A fitted model's guesses for known or invented materials (not simulated directly)

formula & space group & case & theory & remark & acceptor level (0/-1) above Ev [eV] \\
\hline
CaZnS2 & Cmc21 & Co on Ca's site & ML-r2SCAN+rVV10 with HSE06 band edges & further charges may be stable & 2.4 \\